According to ML-r²SCAN with HSE06 band edges, ErPt3 on ZnS(001) (remark: this method failed a lab check; 4f levels left out) has an electron barrier of 1.13 eV. At the ML-r²SCAN level, V2CoIrGe2 (Pm) shows a mean lattice thermal conductivity with one isotope of each element at 300 K by the Boltzmann equation in r2SCAN of 18.9 W/(m K). According to ML-r²SCAN, TlIr2As2(103) (I4/mmm) has a work function of 4.43 eV. At the ML-r²SCAN level, non-crystalline Si23La7.8B6.3O54N8.8 (remark: a learned potential made the glass) shows a static dielectric constant of 8.4. At the ML-r²SCAN+rVV10 level, Nb(110) on V2C(111) (remark: this method failed a lab check) shows a work of separation of 4.31 J/m². At the ML-HSE06 with spin–orbit coupling level, the In0.125Ga0.875As0.6875Sb0.3125–InxAl1−xP (x = 0.125) heterointerface on GaAs(001) (remark: this method failed a lab check) shows an electron barrier from the first layer into the second of -0.17 eV. At the ML-r²SCAN level, Ho6Ge6Ir5 (Cmcm) shows a plasma frequency of 2.34 eV. At the ML-r²SCAN+rVV10 with HSE06 band edges level, Li2Te(110)/rhombohedral InSe(0001) shows a valence offset (film less substrate) of 0.42 eV. At the ML-r²SCAN+U level, CrScRb2O4 (P2/m) shows an energy of formation of -2.54 eV/atom. According to ML-r²SCAN, Ca2BaAs2 (Pnma) has an electronic permittivity of 7.14. According to ML-r²SCAN, Zn2CoSi (P4_2/mnm) has a bulk modulus of 136 GPa. At the ML-r²SCAN level, amorphous Ge16Se66Te18 (remark: a learned potential made the glass) shows a static dielectric constant of 11.7. At the ML-r²SCAN+rVV10 level, the Nd2O2Se(0001)/cubic ZnO(100) interface (remark: this method failed a lab check) shows a work of separation of 1.23 J/m². According to ML-r²SCAN, neutral v_La in Ag5Cu5La2 (Pmmm) (at the La-rich extreme) has a defect formation energy of 2.77 eV. According to ML-r²SCAN, WNbGaO6 (P4/nmm) has a mean electron mass of 1.77 m_e. At the ML-r²SCAN level, Ti3Hf on amorphous HfSiO4 (remark: a learned potential made the glass; this method failed a lab check) shows an effective work function of 3.94 eV.